Estimates for ideal, clean interfaces

Formula	Theory	Remark	Work of separation [J/m²]
BiI₃(011̄2) deposited on RbAgO(110)	ML-r2SCAN+rVV10	-	0.3
YGa₂(101̄1) deposited on ScSi(010)	ML-r2SCAN+rVV10	-	1.8
Pt₂Si(100) deposited on AlN(101̄0)	ML-r2SCAN+rVV10	this method failed a lab check: work of separation	2
Ta₂C(0001) deposited on Cu(100)	ML-r2SCAN+rVV10	-	4.4
Co₂B(110) deposited on PdCoO₂(011̄5)	ML-r2SCAN+rVV10	-	3.2
Fd-3m TiW(110) [bcc (110)] on P212121 Ag2GeO3(011)	ML-r2SCAN+rVV10	this method failed a lab check: work of separation	4.4
TmIn₃(100) deposited on TbTe(100)	ML-r2SCAN+rVV10	-	1.5
C2/m NbSb2(001) on I4/mcm TlInSe2(100)	ML-r2SCAN+rVV10	this method failed a lab check: work of separation	1.3
Co₂AlSi₂(0001) deposited on BeTe(111)A	ML-r2SCAN+rVV10	this method failed a lab check: work of separation	1.2
V₂C(111) deposited on monoclinic HfO₂(111̄)	ML-r2SCAN+rVV10	this method failed a lab check: work of separation	2.8
Ta₂N(101̄0) deposited on Sr₃SiO(010)	ML-r2SCAN+rVV10	this method failed a lab check: work of separation	2
Ru₅Si₃(010) deposited on YGe₃(010)	ML-r2SCAN+rVV10	-	3.7
P-6m2 WC(10-10) on Pm-3m ScPd3(100)	ML-r2SCAN+rVV10	-	4.6
Fe₂B(211) deposited on Fe₄N(100)	ML-r2SCAN+rVV10	-	5.1
LiZnN(110) deposited on cubic ZrO₂(110)	ML-r2SCAN+rVV10	-	2.9
PdAs₂(110) deposited on TiS₃(001)	ML-r2SCAN+rVV10	this method failed a lab check: work of separation	0.4